## Ge2TeS (P21/m), N on S's site
ML-r2SCAN+rVV10 with HSE06 band edges results
remark: further charges may be stable
(0/1-) thermodynamic transition level above the valence band edge: 0.00 eV

## Ga$_{12}$Hg$_{3}$Te$_{2}$As$_{14}$Se$_{5}$ (R3m), vacancy on the arsenic sublattice
ML-HSE06 results
remark: further charges may be stable
(0/1-) thermodynamic transition level above the valence band edge: 0.39 eV

## Mg$_{3}$SbP (P6$_{3}$cm), phosphorus-site carbon
ML-r2SCAN+rVV10 with HSE06 band edges results
remark: further charges may be stable
(0/1-) thermodynamic transition level above the valence band edge: 0.09 eV

## lanthanum scandate (Pnma), scandium-site magnesium
ML-r2SCAN with HSE06 band edges results
remark: further charges may be stable
(0/1-) thermodynamic transition level above the valence band edge: 0.70 eV

## scandium tantalate (Pnc2), tantalum interstitial
ML-r2SCAN with HSE06 band edges results
remark: further charges may be stable
(0/1-) thermodynamic transition level above the valence band edge: 4.65 eV

## La$_{2}$TeS$_{2}$ (R3m), sulfur on the lanthanum site
ML-r2SCAN+rVV10 with HSE06 band edges results
remark: further charges may be stable
(0/1-) thermodynamic transition level above the valence band edge: 0.78 eV

## Cu2ZnSiTe4 (I-42m), Cr on Si's site
ML-HSE06 results
remark: further charges may be stable
(0/1-) thermodynamic transition level above the valence band edge: 0.37 eV

## RbTmO2 (R-3m), Se on O's site
ML-r2SCAN with HSE06 band edges results
remark: further charges may be stable; 4f levels left out
(0/1-) thermodynamic transition level above the valence band edge: 5.35 eV

## Au2InSiSe2S2 (C2), S vacancy
ML-DD-RSH-CAM results
remark: further charges may be stable
(0/1-) thermodynamic transition level above the valence band edge: 1.67 eV

## ScAlSe₃ (Cmc2₁, no. 36), Se antisite on the Al site
ML-HSE06 results
remark: further charges may be stable
(0/1-) thermodynamic transition level above the valence band edge: 0.98 eV

## SrCa$_{2}$O$_{3}$ (P-3m1), strontium-site lithium
ML-DD-RSH-CAM results
remark: further charges may be stable
(0/1-) thermodynamic transition level above the valence band edge: 1.84 eV

## Ba$_{2}$SiSe$_{4}$ (P2$_{1}$/m), selenium-site arsenic
ML-r2SCAN+rVV10 with HSE06 band edges results
remark: further charges may be stable
(0/1-) thermodynamic transition level above the valence band edge: 1.29 eV

## In3AsO4 (P63), In vacancy
ML-HSE06 results
remark: further charges may be stable
(0/1-) thermodynamic transition level above the valence band edge: 0.09 eV

## CaCu$_{2}$O$_{4}$ (I4$_{1}$/a), oxygen-site nitrogen
ML-HSE06 results
remark: further charges may be stable
(0/1-) thermodynamic transition level above the valence band edge: 2.07 eV

## tin arsenide (C2/m), vacancy on the arsenic sublattice
ML-HSE06 results
remark: further charges may be stable
(0/1-) thermodynamic transition level above the valence band edge: 0.24 eV

## Ga3AlSb4 (I-42m), Ge on Sb's site
ML-r2SCAN with HSE06 band edges results
remark: further charges may be stable
(0/1-) thermodynamic transition level above the valence band edge: 0.00 eV

## ZnGa$_{4}$Sb$_{4}$Te (R3m), antimony-site carbon
ML-r2SCAN+rVV10 with HSE06 band edges results
remark: further charges may be stable
(0/1-) thermodynamic transition level above the valence band edge: 0.04 eV

## Zn$_{2}$SnTe$_{4}$ (Pnma), tin on the tellurium site
ML-HSE06 results
remark: further charges may be stable
(0/1-) thermodynamic transition level above the valence band edge: 0.86 eV

## niobium trisulfide (P-1), sulfur-site nitrogen
ML-HSE06 results
remark: further charges may be stable
(0/1-) thermodynamic transition level above the valence band edge: 0.94 eV

## GaAlN2 (Pna21), Ag on Ga's site
ML-DD-RSH-CAM results
remark: further charges may be stable
(0/1-) thermodynamic transition level above the valence band edge: 2.13 eV

## SrCd$_{3}$O$_{4}$ (P-43m), strontium-site lithium
ML-DD-RSH-CAM results
remark: further charges may be stable
(0/1-) thermodynamic transition level above the valence band edge: 1.65 eV

## GaSBr (Pnnm), sulfur-site fluorine
ML-r2SCAN+rVV10 with HSE06 band edges results
remark: further charges may be stable
(0/1-) thermodynamic transition level above the valence band edge: 2.33 eV

## zinc diarsenide (P4$_{3}$2$_{1}$2), arsenic-site carbon
ML-HSE06 results
remark: further charges may be stable
(0/1-) thermodynamic transition level above the valence band edge: 0.17 eV

## aluminum arsenide (F-43m), arsenic-site silicon
ML-r2SCAN with HSE06 band edges results
remark: further charges may be stable
(0/1-) thermodynamic transition level above the valence band edge: 0.40 eV